Estimates, from a fitted model

# ML-estimated band gap [electron volts]; ML-estimated thermal conductivity λ [W/(m K)]
MnSePbTeO8: 2.8 1.5
TlSnI3: 1.9 0.30
Cs2Ga2O0.4S4.6: 3.2 0.8
LaCuSe0.05S0.95O: 3.1 2.1
Ba0.17Sr1.83ZnWO6: 3.7 2.4
Ag2MgSiS4: 3.3 0.52
AlTlS2 (P63/mmc, #194): 2.7 1.1
SrSi4GaN7: 4.7 6.1